Estimates for ideal, clean interfaces

compound	theory	remark	work of separation W_sep [J m⁻²]
C2/m TaSb2(20-1) on P-6m2 TaN(10-11)	ML-r2SCAN+rVV10	-	2.8
P-3m1 PtSe2(0001) on R-3m RbTbSe2(10-11)	ML-r2SCAN+rVV10	this method failed a lab check: work of separation	0.27
P4/nmm CuMnAs (001) on top of R-3 Mo3Te4 (11-20)	ML-r2SCAN+rVV10	-	1.53
Pm-3m ThTe (110) on top of P-3m1 Ti2O (01-11)	ML-r2SCAN+rVV10	-	2.07
Pnma CaZrO3 (001) on top of Pa-3 PtP2 (110)	ML-r2SCAN+rVV10	-	1.4
Pbcn Rh2O3 (100) on top of R-3c Cr2O3 (01-12)	ML-r2SCAN+rVV10	-	3.62
Pnma NdRhO3 (100) on top of C2/m AlNbO4 (110)	ML-r2SCAN+rVV10	-	1.66
P-6m2 MoC (10-10) on top of C2/m GaTe (20-1)	ML-r2SCAN+rVV10	this method failed a lab check: work of separation	0.46
P-62m TaN (11-20) on top of R-3m KLaS2 (10-14)	ML-r2SCAN+rVV10	this method failed a lab check: work of separation	0.74
Fm-3m DyH2 (111) on top of Pm-3m LaPb3 (111)	ML-r2SCAN+rVV10	-	1.31
C2/m CuAl (001) on top of P-6m2 LiPd (0001)	ML-r2SCAN+rVV10	-	3.16
Pnma PdGe (111) on top of Pmmn Cu3Sn (001)	ML-r2SCAN+rVV10	-	2.11